Calculated results with some random noise added

Crystal & Symmetry & System & Theory & Remark & Result \\
\hline
TiO2 & - & vacancy-mediated S_O (V_O partner) in charge state +2, rutile & approximate HSE06 & - & migration barrier (within the (0 0 1) plane) 2.01 eV \\
CaF2 & Fm-3m & interstitial Ga atoms in the +1 charge state, fluorite-type & approximate r2SCAN & - & energy barrier for diffusion (excluding formation) (in all three dimensions) 1.58 eV \\
zinc-blende AlAs & - & Pd interstitial with charge 0 & approximate r2SCAN & The lowest form's or the saddle's largest moves, in the smaller cell and then in HSE06, add up to over 0.8 Å, so HSE06's value is less sure & energy barrier for diffusion (excluding formation) (in all three dimensions) 0.04 eV \\
zircon, ZrSiO4 & - & +1 state of interstitial Ag atoms & approximate r2SCAN & - & energy barrier for diffusion (excluding formation) (along [0 0 1]) 0.28 eV \\
C & Fd-3m & Sb_C with a neighbouring V_C, q = -1, diamond-cubic & approximate r2SCAN & r2SCAN's barrier changed by -0.91 eV from the smaller supercell to the larger, so it may not be converged in the cell's size & kinetic barrier to long-range diffusion (in all three dimensions) 10.2 eV \\
bixbyite indium(III) oxide & - & vanadium diffusing interstitially, charge state +3, unpaired electrons: 2 & approximate hybrid DFT (HSE06) & - & migration barrier for 3D diffusion 1.72 eV \\
Al2O3 & C2/m & +3 state of Cr(i), θ-phase, unpaired electrons: 3 & approximate r2SCAN & r2SCAN's barrier changed by +0.47 eV from the smaller supercell to the larger, so it may not be converged in the cell's size; In r2SCAN a form with the displaced host atom further from the guest, or the host further rearranged, lies up to 0.2 eV below the lowest compact form & rate-limiting migration barrier (along [0 1 0]) 1.22 eV \\
ZnO & - & Be substituting Zn and migrating via a Zn vacancy [-2], wurtzite & approximate r2SCAN & - & migration barrier (in all three dimensions) 1.3 eV \\
SrTiO3 & - & Be interstitial carrying total charge +2, tetragonal & approximate r2SCAN & - & hopping barrier for long-range diffusion (in all three dimensions) 1.28 eV \\
MgO & - & Ge on interstitial sites, q = 0, rock-salt & approximate r2SCAN & - & rate-limiting migration barrier (within the (1 1 1) plane) 0.51 eV \\
GaP & F-43m & Sn(Ga) diffusing via V(Ga), q = -2, zinc-blende & approximate r2SCAN & - & rate-limiting migration barrier (in all three dimensions) 2.73 eV \\
InP & F-43m & interstitially diffusing Fe [+1], zinc-blende, unpaired electrons: 3 & approximate r2SCAN & The search reached its limit of time before it had tried every likely hop, so a lower path is likelier than usual & activation energy for migration (in all three dimensions) 0.62 eV \\
Cu2O & Pn-3m & -1 state of interstitial H atoms, cuprite & approximate r2SCAN & The lowest form's or the saddle's largest moves, in the smaller cell and then in HSE06, add up to over 0.8 Å, so HSE06's value is less sure & activation energy for migration (in all three dimensions) 0.52 eV \\
SiGe & - & Zr_i in the +1 charge state, ordered zinc-blende, unpaired electrons: 3 & approximate HSE06 & If the spin changes on the way, to 1 unpaired electrons, the barrier in r2SCAN could be as low as 1.99 eV; If the spin changes on the way, to 1 unpaired electrons, the barrier in HSE06 could be as low as 2.05 eV & migration barrier (in all three dimensions) 2.72 eV \\
SiO2 & P3221 & migration of interstitial Al, α-quartz, charge +1 & approximate HSE06 & - & migration energy (along [0 0 1]) 0.86 eV \\
HfO2 & P21/c & S migration by the vacancy mechanism, monoclinic, on O's site, paired with a vacancy of O, charge +2 & approximate r2SCAN & - & rate-limiting migration barrier (within the (1 0 0) plane) 1.96 eV \\
SnO2 & - & W_Sn + V_Sn complex, q = -2, rutile & approximate HSE06 & - & migration energy (along [0 0 1]) 4.07 eV \\
BN & F-43m & W migration by the interstitial mechanism, zinc-blende, charge +2 & approximate r2SCAN & - & activation energy for migration (in all three dimensions) 2.38 eV \\
monoclinic ZrO2 & - & Ta interstitial with charge +2, unpaired electrons: 1 & approximate r2SCAN & - & migration barrier (along [1 0 1]) 2.39 eV \\
CdTe & - & Zn in interstitial configuration, q = +2, zinc-blende & approximate r2SCAN & - & energy barrier for diffusion (excluding formation) (in all three dimensions) 0.7 eV \\
GeO2 & - & Sb_int carrying total charge +3, α-quartz & approximate HSE06 & - & migration barrier (along [0 0 1]) 1.26 eV \\
TiSi2 & Fddd & interstitial N atoms, C54 & approximate r2SCAN & - & diffusion barrier (along [0 1 1]) 0.47 eV \\
Ga2O3 & C2/m & interstitial N diffusion, β-phase, charge +3 & approximate HSE06 & - & activation energy for migration (along [0 1 0]) 0.57 eV \\
LiTaO3 & - & Pt interstitial [0], rhombohedral & approximate HSE06 & - & activation energy for migration (along [2 1 1]) 1.08 eV \\